ML-HSE06 gives a Mn atom occupying a Mo lattice site in monoclinic MoCaO4 in #12 (remark: further charges may be stable) an acceptor ionization energy (0/1−) of 2.58 eV.
ML-HSE06 gives a Ni-on-Cs antisite in monoclinic Cs2NiC4N4 in #12 (remark: further charges may be stable) an acceptor ionization energy (0/1−) of 3.75 eV.
ML-DD-RSH-CAM predicts that a S vacancy in monoclinic BiGa4Li11Se4S6 in #5 (remark: further charges may be stable) has an acceptor ionization energy (0/1−) of 2.82 eV.
ML-HSE06 predicts that a Bi vacancy in monoclinic Cs2GeBi2Mo2Se11 in #12 (remark: further charges may be stable) has an acceptor ionization energy (0/1−) of 0.60 eV.
ML-r²SCAN+rVV10 with HSE06 band edges predicts that a N atom occupying a S lattice site in tetragonal BaS3 in #113 (remark: further charges may be stable) has an acceptor ionization energy (0/1−) of 1.75 eV.
ML-r2SCAN gives a F vacancy in cubic SrF2 in #225 (remark: further charges may be stable) an acceptor ionization energy (0/1−) of 8.36 eV.
ML-HSE06 predicts that an As-on-Sb antisite in monoclinic SbAsPb3O10 in #4 (remark: further charges may be stable) has an acceptor ionization energy (0/1−) of 2.12 eV.
ML-HSE06 predicts that an Al atom occupying a Sn lattice site in tetragonal Sn2RuNiNb2 in #122 (remark: further charges may be stable) has an acceptor ionization energy (0/1−) of 0.00 eV.
ML-r²SCAN+rVV10 with HSE06 band edges gives a C-on-S antisite in monoclinic Al2CS in #6 (remark: further charges may be stable) an acceptor ionization energy (0/1−) of 0.46 eV.
ML-r²SCAN with HSE06 band edges predicts that a N atom occupying an O lattice site in orthorhombic ZnBaTe2O7 in #40 (remark: further charges may be stable) has an acceptor ionization energy (0/1−) of 1.85 eV.
ML-DD-RSH-CAM gives a Be vacancy in tetragonal Be18Si5C14 in #115 (remark: further charges may be stable) an acceptor ionization energy (0/1−) of 0.07 eV.
ML-HSE06 gives a Mg atom occupying an Al lattice site in triclinic Al11O15As in #1 (remark: further charges may be stable) an acceptor ionization energy (0/1−) of 1.12 eV.
ML-DD-RSH-CAM predicts that a Cl atom occupying a Se lattice site in rhombohedral Mg2P2Se6 in #148 (remark: further charges may be stable) has an acceptor ionization energy (0/1−) of 1.55 eV.
ML-HSE06 gives Ni on Hf's site in MgHfN2 in I41/amd (remark: further charges may be stable) an acceptor ionization energy (0/1−) of 0.25 eV.
ML-HSE06 predicts that a Sn vacancy in monoclinic SnZrO4 in #15 (remark: further charges may be stable) has an acceptor ionization energy (0/1−) of 1.89 eV.
ML-r²SCAN with HSE06 band edges predicts that a Cs vacancy in hexagonal V2YCs5O8Te in #194 (remark: further charges may be stable) has an acceptor ionization energy (0/1−) of 0.54 eV.
ML-DD-RSH-CAM predicts that an Al atom occupying a Si lattice site in orthorhombic Sr2Si in #62 (remark: further charges may be stable) has an acceptor ionization energy (0/1−) of 0.53 eV.
ML-r²SCAN with HSE06 band edges gives a C atom occupying an O lattice site in monoclinic VAg2LiO4 in #9 (remark: further charges may be stable) an acceptor ionization energy (0/1−) of 1.76 eV.
ML-HSE06 gives Ag vacancy in Rb2Ag2ZrS4 in C222 (remark: further charges may be stable) an acceptor ionization energy (0/1−) of 0.32 eV.
ML-r²SCAN+rVV10 with HSE06 band edges predicts that H on Se's site in Rb4Th2(P2Se6)3 in P-1 (remark: further charges may be stable) has an acceptor ionization energy (0/1−) of 1.12 eV.
ML-HSE06 gives a Nb atom occupying a Zr lattice site in trigonal ZrSe2 in #164 (remark: further charges may be stable) an acceptor ionization energy (0/1−) of 0.81 eV.
ML-r²SCAN with HSE06 band edges gives a P-on-Al antisite in monoclinic In2Al3B3P8 in #15 (remark: further charges may be stable) an acceptor ionization energy (0/1−) of 1.70 eV.
ML-r²SCAN with HSE06 band edges predicts that a Co atom occupying a Hg lattice site in orthorhombic SrHgS2 in #33 (remark: further charges may be stable) has an acceptor ionization energy (0/1−) of 2.36 eV.